{"compound": "a-SrO0.61N0.26–GaN interface", "method": "ML-r2SCAN with hybrid band edges", "remark": "a learned potential made the glass; this method failed a lab check", "electron barrier [eV]": 0.05}